SnSiS (No. 63)
functional: ML-r2SCAN+rVV10
volumetric mass density: 3.90 g/cm^3